Estimates, from a fitted model

For each compound: ML-estimated band gap [electron-volts]; ML-estimated atomic volume Ω [Å³]
Si2P2O7 | 7.20 14.36
Sn0.9Pb0.1Cl2 (Pnma) | 3.72 26.8
NaSb0.25Bi0.75O2 | 2.55 15.69
PdCl4 | 1.42 24.2
KRb2IBr3Cl | 2.64 38.7
Na6Er2Zn3Sn6S21 | 2.66 24.8
SrAsO2F | 4.11 15.42
La5Cu6.33S6.79N0.21O4 | 2.12 17.16
Li2As2O5 | 4.71 12.40
Fe6Li4S11 | 0.87 19.12
Na2Bi8S13 | 0.97 25.0
Sr3Se3O10 | 4.71 15.23
ZnInSbP2S6 | 2.11 23.4
Mg2Ge0.09Si0.91 | 0.80 21.4
TbOSbS2 | 1.28 20.5
Al0.52Sc0.48N (P63mc) | 4.06 11.41
Cu2PbS2 | 1.01 19.02
NiBi6S2O16 | 2.94 14.18
Cs2SI6 | 1.59 42.0
AgBiO2 (R-3m) | 2.14 17.69
Cs2V0.8Ta0.2AgS4 | 1.81 30.9
Pr2.7Nd0.3SnBr5 (P-1) | 1.02 33.6
BClO | 7.81 18.66
Ba0.97Mg0.03S | 3.72 32.1
Ni3Cu2S10Bi5 | 0.63 20.6
K3AlO | 1.25 31.4
Bi3.25Te0.75O7 | 2.68 15.02
KSrHf2P3O13 | 5.93 14.38
Cs6HgTe4 | 2.12 47.8
Ni0.9Co0.1C2S2N2 | 2.58 16.51
NaAlZr3O8 (P-1) | 5.32 12.21
Ca2NdInSe5 | 2.20 26.3